Values estimated by a neural network (not calculations):

an ML model of a learned potential gives amorphous SiTeSe (atomic ratio Si:Te:Se = 18:15:67) a density (d) of 3.85 g/cm3.
an ML model of a learned potential gives amorphous Sc49Si46Al5 oxynitride with 21% N a density (d) of 3.18 g/cm3.
an ML model of a learned potential gives amorphous GeSiTeSe (atomic ratio Ge:Si:Te:Se = 40:24:8:28) a density (d) of 4.28 g/cm3.
an ML model of a learned potential predicts that amorphous Ge–Mg–La–O (18.6 at.% Ge, 12.4 at.% Mg, 7.8 at.% La and 61.2 at.% O) has a density (d) of 4.25 g/cm3.